# Estimates from a network trained on simulations (not simulated directly)

When a neutral vacant O site in Nd₄Cu₂O₇ (C2/m) (O-rich growth conditions) is calculated with ML-r2SCAN+rVV10, the defect formation energy is 4.57 eV.
When C2/c Y2SiO5(20-1) on Fd-3m C(111) is calculated with ML-r2SCAN+rVV10 with HSE06 band edges, the ΔEv (Y₂SiO₅ relative to C) is -1.51 eV.